Approximate values from a learned model:

With ML-r2SCAN+rVV10, we obtain for PdSc2Sb (space group R-3m) an Im ε_inter at ħω = 1.5 eV of 14.3.

With ML-r²SCAN, we obtain for Ni2Pt9Ca (space group P4/mmm) an Im ε_inter at ħω = 1.5 eV of 34.4.

With ML-r²SCAN, we obtain for Al4Mg3GdNa8Ge8 (space group C2) an Im ε_inter at ħω = 1.5 eV of 10.7.

With ML-r²SCAN, we obtain for Pd4Ni2VHf (space group Imm2) an Im ε_inter at ħω = 1.5 eV of 33.0.

Calculations on Al3Pt4ZrY2 (space group P-4m2) with ML-r²SCAN yield an Im ε_inter at ħω = 1.5 eV of 20.9.

With ML-r2SCAN+rVV10, we obtain for BiCd3Pd (space group P42/mnm) an Im ε_inter at ħω = 1.5 eV of 33.2.

Calculations on C15b Ni5Hf with ML-r²SCAN yield an Im ε_inter at ħω = 1.5 eV of 37.3.

With ML-r²SCAN, we obtain for Sr2CaPdPt6Co2 (space group R-3m) an Im ε_inter at ħω = 1.5 eV of 30.8.